Compound & Space group & System & Method & Remark & Result \\
\hline
Si₀.₃₇₅Ge₀.₆₂₅/Si heterojunction, pseudomorphic on Si₀.₂₅Ge₀.₇₅(001) & - & - & ML-HSE06 + SOC & this method failed a lab check & conduction band offset ΔEc (positive if lower in Si₀.₃₇₅Ge₀.₆₂₅) -0.57 eV \\
Ac4Be3O9 & Aem2 & Ac vacancy & ML-HSE06 & further charges may be stable & (+1/0) donor level above the valence band 0.75 eV \\
VPd₂/H-terminated diamond (001) & - & - & ML-r²SCAN with HSE06 band edges & this method failed a lab check & Ec − EF at the interface 4.77 eV \\
RbSeO₂F & Pmna, #53 & - & ML-HSE06 & - & electronic dielectric constant 2.40 \\
Cd₃GeO & R3̄, #148 & (101̄4) surface & ML-r2SCAN & - & WF 4.14 eV \\
HfVBa₂O₆ & I4/mmm, #139 & - & ML-r²SCAN+U & - & estimated energy gap 0.88 eV \\
F-43m GaP(110) on I4/mcm SrS2(001) & - & - & ML-r²SCAN+rVV10 with HSE06 band edges & - & valence band offset ΔEv (positive if lower in SrS₂) -0.22 eV \\
amorphous Ga20In17Te63 & - & - & ML-r²SCAN+rVV10 & a learned potential made the glass & Young's modulus E 26.8 GPa \\
P63/mmc Co(0001) on P-4m2 CdZnTe2(100) [zincblende (110)], fit 4 & - & - & ML-r²SCAN+rVV10 with HSE06 band edges & this method failed a lab check & Ec − EF at the interface 0.36 eV \\
Pmmn Ag3Sn(001) on P21/c ZrO2(110) & - & - & ML-r²SCAN+rVV10 with HSE06 band edges & this method failed a lab check & Ec − EF at the interface 1.80 eV \\
Mo₅₇Zr₃₆Ta₇ metallic glass & - & - & ML-r2SCAN & a learned potential made the glass & per-atom formation energy 0.19 eV per atom \\
amorphous Zr61Fe20B19 oxide & - & - & ML-r²SCAN+rVV10 & a learned potential made the glass & Young's modulus E 117 GPa \\